Machine-learning estimates, not calculations

Crystal  Functional  Remark  Interfacial work of separation [J m-2]
film of K(110) on TiSi-terminated Ti$_{5}$Si$_{3}$(0001)  surrogate r2SCAN+rVV10  this method has passed no lab check, and failed one on pairs that react  0.97
Pnma SnSe(100) on Pnma BaH2(001)  surrogate r2SCAN+rVV10  -  0.55
Ti(10-11) [P6$_{3}$/mmc]/Ti$_{2}$GaC(0001) [P6$_{3}$/mmc] interface  surrogate r2SCAN+rVV10  -  4.2
film of TiAl(101) on TaN-terminated tungsten carbide-type TaN(10−11)  surrogate r2SCAN+rVV10  this method has passed no lab check, and failed one on pairs that react  3.82
P6/mmm NbAu2(11-20) on Pm-3m SrTiO3(100)  surrogate r2SCAN+rVV10  this method failed a lab check: work of separation  2.12
RuAl(111) [Pm-3m]/BiI$_{3}$(01-12) [R-3] interface  surrogate r2SCAN+rVV10  this method failed a lab check: work of separation  2.29
ScRh$_{3}$(100) [Pm-3m]/CsPbBr$_{3}$(010) [Pnma] interface  surrogate r2SCAN+rVV10  this method failed a lab check: work of separation  1.41
Cu$_{6}$Sn$_{5}$(100) [C2/c]/Nb$_{5}$Se$_{4}$(100) [I4/m] interface  surrogate r2SCAN+rVV10  -  0.83
MoSi$_{2}$(101) [I4/mmm]/PdGe(011) [Pnma] interface  surrogate r2SCAN+rVV10  -  2.28
Fm-3m LaH2(110) on Pm-3m ScAl3(111)  surrogate r2SCAN+rVV10  -  1.24
Ru$_{2}$Si(100) [Pnma]/Na$_{2}$Se(111) [Fm-3m] interface  surrogate r2SCAN+rVV10  this method failed a lab check: work of separation  1.13
TiGe$_{2}$(010) [Fddd]/ScS(100) [Fm-3m] interface  surrogate r2SCAN+rVV10  -  1.09